Mo2SeS3 [P3m1], Re on Mo's site
functional: ML-r²SCAN+rVV10 with HSE06 band edges
remark: further charges may be stable
transition level above valence band (+1/0): 1.0 eV